Predictions of a model fitted to DFT for materials that may not exist

Q: What does ML-r²SCAN give for cubic CdLu2O4 in Fd-3m?
A: The low-frequency dielectric constant is 13.2.

Q: What does ML-r²SCAN give for the (013) surface of BaNi2As4 in Fddd?
A: The vacuum work function is 3.88 eV.

Task: estimate the ML-r²SCAN result for a dilute Zn solute in In in I4/mmm.
Answer: solution energy relative to the elemental solute 0.41 eV

Q: What does ML-r²SCAN give for cubic Cs6F22K3Lu3Mg2 in Fm-3m?
A: The hole effective mass m_h* is 21.4 m_e.

Q: What does ML-r²SCAN give for tetragonal CaGa2Ru2 in I4/mmm?
A: The shear modulus G is 36.0 GPa.

Q: What does an ML model of a dielectric-dependent hybrid with spin–orbit coupling give for the β-Al1.25In0.25Ga0.5O3–β-Ga1.75Al0.25O3 heterointerface, strained to β-Al0.75In0.5Ga0.75O3 (−201) (remark: this method failed a lab check)?
A: The VBM of the first layer relative to the second layer is -0.15 eV.

Task: estimate the ML-r²SCAN result for Dy6Co2In in Immm.
Answer: bare plasma frequency ω_pl 1.60 eV

Task: estimate the ML-r2SCAN with HSE06 band edges result for Ni on S's site in SbCN2S2F6 in P-1 (remark: further charges may be stable).
Answer: ε(0/-1) − E_v 2.24 eV

Q: What does ML-r2SCAN+rVV10 give for a-Ga27Ge12Se44Te17 (remark: a learned potential made the glass)?
A: The Young's modulus E is 29.7 GPa.

Q: What does ML-r²SCAN give for hexagonal Bi3Ga2Mg2Tl in P6222?
A: The estimated electronic band gap is 0.00 eV.

Q: What does ML-r²SCAN give for the (10-10) surface plane of hexagonal N4NbTi3 in P63/mmc?
A: The vacuum work function is 3.42 eV.

Q: What does ML-r2SCAN+U give for monoclinic AlCsF4 in C2/m?
A: The hole effective mass m_h* is 10.6 m_e.

Q: What does ML-r2SCAN+rVV10 give for a neutral Ba monovacancy (VBa) in orthorhombic Ba2NpSe4 in Pbam (Ba-rich limit)?
A: The E_f is 6.79 eV.

Q: What does ML-r²SCAN give for ErGa2 in contact with Si(111), with S segregation?
A: The interfacial energy is 0.11 J m⁻².

Task: estimate the ML-r2SCAN+rVV10 with HSE06 band edges result for a rhombohedral BaNiF6(11-20)/tetragonal Sr4As2O(001) heterostructure.
Answer: VBM of the film relative to the substrate -3.47 eV

Task: estimate the ML-r²SCAN result for a neutral W monovacancy (VW) in trigonal C5W6 in P3112 (W-rich limit).
Answer: E_f 2.56 eV

Task: estimate the ML-HSE06 with spin–orbit coupling result for the CdSe0.4375S0.5625–Hg0.5Cd0.3125Mg0.1875Se heterointerface, strained to InP (001) (remark: this method failed a lab check).
Answer: VBM of the first layer relative to the second layer -0.47 eV

Q: What does ML-r²SCAN give for Li and Ti on each other's sites in Li2MgTiO4 in P213 (charge: 0)?
A: The formation energy of a close antisite pair is 1.70 eV.

Q: What does ML-HSE06 with spin–orbit coupling give for the GaSb0.375As0.625–InP heterointerface, strained to In0.5Al0.5As (001) (remark: this method failed a lab check)?
A: The CBM of the second layer relative to the first layer is -0.05 eV.

Task: estimate the ML-HSE result for monoclinic Bi4O18SbSi5 in Pm.
Answer: heat of formation -2.09 eV/atom

Task: estimate the ML-r²SCAN result for crystalline V3Ag in contact with amorphous ZrO2 (remark: a learned potential made the glass).
Answer: W_sep (unrelaxed) 3.27 J m⁻²

Task: estimate the ML-r²SCAN result for O and Ge on each other's sites in GeO2 in P42/mnm (charge: 0).
Answer: formation energy of a close antisite pair 13.20 eV

Task: estimate the ML-r²SCAN result for tetragonal O10Pb11 in P4/n.
Answer: shear modulus G 12.1 GPa

Q: What does ML-HSE06 with spin–orbit coupling give for the Ga0.75In0.25As–CdSe0.4375S0.5625 heterointerface, strained to MgS0.3125Se0.6875 (001) (remark: this method failed a lab check)?
A: The VBM of the first layer relative to the second layer is 1.10 eV.